ML estimates

Formula & Symmetry & System & Functional & Surface formation energy [J/m²] \\
\hline
(10$\bar{1}$4)-oriented trigonal BaSr$_{3}$Ag$_{4}$Te$_{4}$ surface & P$\bar{3}$m1, trigonal & - & ML-r2SCAN+rVV10 & 0.54 \\
(001)-oriented monoclinic Ca$_{7}$W$_{4}$O$_{19}$ surface & C2/m, monoclinic & - & ML-r2SCAN+rVV10 & 1.07 \\
AgZn7 & I4/mmm & (101) surface & ML-r2SCAN & 0.80 \\
(0001)-oriented hexagonal Ir$_{2}$Sn$_{5}$ surface & P6$_{3}$/mmc, hexagonal & - & ML-r2SCAN & 0.56 \\
Hf7P & F4132 & (110) surface & ML-r2SCAN & 1.96 \\
(103)-oriented orthorhombic Ca$_{3}$PdSn surface & Pnma, orthorhombic & - & ML-r2SCAN+rVV10 & 0.82 \\
Sr2IrTaO6 & C2/m & (11-1) surface & ML-r2SCAN & 1.57 \\
Ni6MnSi & P4/mmm & (001) surface & ML-r2SCAN & 2.32 \\
(1$\bar{1}$0)-oriented triclinic Ba$_{4}$Sr$_{3}$YGe$_{3}$SbO$_{14}$ surface & P$\bar{1}$, triclinic & - & ML-r2SCAN+rVV10 & 0.88 \\
MgMnTi3O8 & R3m & (11-20) surface & ML-r2SCAN+U & 1.10 \\
Cs3SnS3 & C2/m & (010) surface & ML-r2SCAN & 0.22 \\
(110)-oriented orthorhombic La$_{4}$BiAs$_{2}$ surface & Cmcm, orthorhombic & - & ML-r2SCAN+rVV10 & 0.97 \\